ML-r²SCAN+rVV10 gives HInO2 in Pna21 a mean electron effective mass of 0.29 m_e.
ML-r²SCAN+U gives Rb7HfCr7Co8F48 in Cm a mean electron effective mass of 15.5 m_e.